# Output of a DFT surrogate

| formula | method | remark | work of separation [J/m²] |
|---|---|---|---|
| trigonal Nd2O2S(0001)/fcc Cu(111) junction, lattice match 2 | ML-r²SCAN+rVV10 | this method failed a lab check | 1.27 |
| cubic KCl(110)/orthorhombic YGe3(010) junction | ML-r²SCAN+rVV10 | this method failed a lab check | 0.74 |
| orthorhombic MgGeN2(010)/tetragonal ZrO2(100) junction, lattice match 2 | ML-r²SCAN+rVV10 | this method failed a lab check | 1.69 |
| cubic Mg2Ge(110)/cubic ScS(100) junction | ML-r²SCAN+rVV10 | this method failed a lab check | 0.90 |